Crystal	Space group	Case	Method	Specific surface energy [J/m^2]
GeMo₅Si₂ (112) surface	I4/mcm, tetragonal	-	ML-r2SCAN	2.22
CrO₄Th (041) surface	Cmc2₁, orthorhombic	-	ML-r2SCAN	0.99
Mo2ReSi	P42/n	(120) surface	ML-r2SCAN	2.69
ordered Ba₀.₇₅Sr₀.₂₅Li₂Se₂ (102̄) surface	P1̄, triclinic	-	ML-r2SCAN+rVV10	0.52
Co₇Ga₁₆V₆ (210) surface	Fm3̄m, cubic	-	ML-r2SCAN	1.63
CdGeMg (213̄1) surface	P6̄2m, hexagonal	-	ML-r2SCAN	0.66
CrPdSe₃ (100) surface	P2₁/c, monoclinic	-	ML-r2SCAN+rVV10	0.43
BiTe₅ (010) surface	Cmcm, orthorhombic	-	ML-r2SCAN+rVV10	0.17